Approximate values: calculated results with some random noise added.

Checked the approximate r²SCAN migration barrier (in all three dimensions) for interstitial Br (Br_i) diffusion in rhombohedral YOF (R-3m, +1 charge state) and got about 2.17 eV.
The migration barrier (in all three dimensions) for W migration by the vacancy mechanism in Cu (Fm-3m, fcc, on Cu's site, paired with a vacancy of Cu), according to approximate r²SCAN, is 1.2 eV.
With the approximate r²SCAN (VASP, relaxed, k points: 4) functional, the shift of the electron barrier for the As-doped a-Ti0.50Si0.50/Si contact (sample 6, dopant on Si site 11 in the film, coordination 5 Ti + 2 Si) works out to about 0.03 eV.
Approximate r²SCAN (VASP, unrelaxed, k points: 4) segregation energy from the bulk for As substituting for Ge in the amorphous layer at the Ti0.33(Si,Ge)0.67/Si0.5Ge0.5 interface (site 5, coordinated by 5 Ti, 1 Ge and 1 Si, sample 2): -0.98 eV.
